Properties predicted by machine learning for known or invented materials (not first-principles results):

| Formula | Method | Remark | n-SBH [eV] |
|---|---|---|---|
| Co2B (101)/AgBr (100) Schottky contact | ML-r²SCAN+rVV10 with HSE06 band edges | this method failed a lab check | 0.92 |
| NbRh3 (100)/CaWO4 (001) Schottky contact | ML-r²SCAN+rVV10 with HSE06 band edges | this method failed a lab check | 1.18 |